Estimates for ideal, clean interfaces

ML-estimated r²SCAN+rVV10 gives Fm3̄m NiSi₂(111)/Pm3̄n Cr₃Si(111) an ideal work of separation of 4.8 J/m².
ML-estimated r²SCAN+rVV10 predicts that C2/c SrAl₄O₇(100)/Pna2₁ BeSiN₂(100) has an ideal work of separation of 1.8 J/m².
ML-estimated r²SCAN+rVV10 predicts that P6/mmm TiB₂(0001)/Im3̄m W(110) has an ideal work of separation of 6.4 J/m².
ML-estimated r²SCAN+rVV10 predicts that P6₃/mmc Tc(101̄0)/P4/mbm Nb₃B₂(111) has an ideal work of separation of 5.6 J/m².
ML-estimated r²SCAN+rVV10 gives the Pt₃Sn(111)/β-gallia-type Ga₂O₃(100) interface (remark: this method failed a lab check: a work of adhesion's change between two substrates) an ideal work of separation of 0.7 J/m².
ML-estimated r²SCAN+rVV10 gives the Pt(001)/SnO(001) interface (remark: this method failed a lab check: a work of adhesion's change between two substrates) an ideal work of separation of 2.6 J/m².
ML-estimated r²SCAN+rVV10 gives P6₃/mmc Ti₃AlC₂(0001)/R3̄ CaSnF₆(112̄0) (remark: this method failed a lab check: work of separation) an ideal work of separation of 3.5 J/m².
ML-estimated r²SCAN+rVV10 predicts that Pnnm OsAs₂(010)/P4/mbm RbAlF₄(100) has an ideal work of separation of 0.3 J/m².
ML-estimated r²SCAN+rVV10 gives V(110) on BaO-ended BaSnO3(001) (cubic perovskite structure) (remark: this method failed a lab check: a work of adhesion's change between two substrates) an ideal work of separation of 1.5 J/m².
ML-estimated r²SCAN+rVV10 gives I4₁/amd YSi₂(101)/Pna2₁ ZnGeN₂(010) (remark: this method failed a lab check: work of separation) an ideal work of separation of 2.1 J/m².
ML-estimated r²SCAN+rVV10 predicts that Pm3̄n V₃Sn(100)/P6₃/mmc Lu(101̄0) has an ideal work of separation of 3.2 J/m².
ML-estimated r²SCAN+rVV10 predicts that I4/mmm WSi₂(001)/P3̄m1 Sc₂C(011̄1) has an ideal work of separation of 4 J/m².
ML-estimated r²SCAN+rVV10 gives the Sn(100)/TaSi₂(112̄1) interface (remark: this method has passed no lab check, and failed one on pairs that react) an ideal work of separation of 1.7 J/m².
ML-estimated r²SCAN+rVV10 gives P6̄m2 WN(0001)/P6₃/m Si₃N₄(101̄0) (remark: this method failed a lab check: work of separation) an ideal work of separation of 3.9 J/m².
ML-estimated r²SCAN+rVV10 gives C2/c Cu₆Sn₅(001)/F4̄3m GaSb(110) (remark: this method failed a lab check: work of separation) an ideal work of separation of 1.2 J/m².
ML-estimated r²SCAN+rVV10 predicts that Imma BaPbO₃(001)/R3̄m RbErS₂(101̄4) has an ideal work of separation of 0.9 J/m².